ML-r2SCAN+rVV10 gives monolayer ZrS3 on AuIn2(111) a work of adhesion W_adh for rigid separation of 0.45 J/m². ML-r2SCAN+rVV10 predicts that ML ZrS3 contacted by Mo(111) has a work of adhesion W_adh for rigid separation of 5.17 J/m². ML-r2SCAN+rVV10 predicts that ML TiS3 contacted by WSi2(110) has a work of adhesion W_adh for rigid separation of 1.90 J/m². ML-r2SCAN+rVV10 gives ML BiOCl contacted by NiAl(110) a work of adhesion W_adh for rigid separation of 0.25 J/m². ML-r2SCAN+rVV10 predicts that monolayer GaS on Hf(10-10) has a work of adhesion W_adh for rigid separation of 6.13 J/m². ML-r2SCAN+rVV10 predicts that ML h-BN contacted by Fe(110) has a work of adhesion W_adh for rigid separation of 1.15 J/m². ML-r2SCAN+rVV10 predicts that ML WSSe (Se side down) contacted by Rh(111) has a work of adhesion W_adh for rigid separation of 1.23 J/m². ML-r2SCAN+rVV10 gives ML MoSSe (Se side down) contacted by VTe2 a work of adhesion W_adh for rigid separation of 0.30 J/m². ML-r2SCAN+rVV10 predicts that ML ZrS3 contacted by Al(110) has a work of adhesion W_adh for rigid separation of 1.38 J/m². ML-r2SCAN+rVV10 gives ML BiOCl contacted by Sn(100) a work of adhesion W_adh for rigid separation of 0.27 J/m². ML-r2SCAN+rVV10 predicts that ML MoSSe (Se side down) contacted by Ti3C2Cl2 has a work of adhesion W_adh for rigid separation of 0.29 J/m². ML-r2SCAN+rVV10 predicts that ML SnS2 contacted by TiN(110) has a work of adhesion W_adh for rigid separation of 4.40 J/m². ML-r2SCAN+rVV10 predicts that ML SnO contacted by Au(110) has a work of adhesion W_adh for rigid separation of 1.25 J/m². ML-r2SCAN+rVV10 predicts that monolayer BiOCl on Pd(110) has a work of adhesion W_adh for rigid separation of 0.83 J/m². ML-r2SCAN+rVV10 predicts that ML phosphorene contacted by In(101) has a work of adhesion W_adh for rigid separation of 0.51 J/m². ML-r2SCAN+rVV10 gives monolayer α-In2Se3 (tetrahedral In down) on NiSi2(111) a work of adhesion W_adh for rigid separation of 0.29 J/m². ML-r2SCAN+rVV10 gives ML BiOI contacted by Sn(101) a work of adhesion W_adh for rigid separation of 0.27 J/m². ML-r2SCAN+rVV10 predicts that monolayer Bi2Te3 on TaN(110) has a work of adhesion W_adh for rigid separation of 2.73 J/m². ML-r2SCAN+rVV10 predicts that ML PdSe2 contacted by VS2 has a work of adhesion W_adh for rigid separation of 0.30 J/m². ML-r2SCAN+rVV10 gives ML MoSi2N4 contacted by Ru(10-11) a work of adhesion W_adh for rigid separation of 0.62 J/m². ML-r2SCAN+rVV10 predicts that ML ZrNCl contacted by IrTe2 has a work of adhesion W_adh for rigid separation of 0.22 J/m². ML-r2SCAN+rVV10 gives ML α-In2Se3 (octahedral In down) contacted by Sn(100) a work of adhesion W_adh for rigid separation of 0.46 J/m². ML-r2SCAN+rVV10 predicts that ML HfSe2 contacted by TaN(110) has a work of adhesion W_adh for rigid separation of 1.58 J/m². ML-r2SCAN+rVV10 predicts that ML phosphorene contacted by Sb(0001) has a work of adhesion W_adh for rigid separation of 0.31 J/m².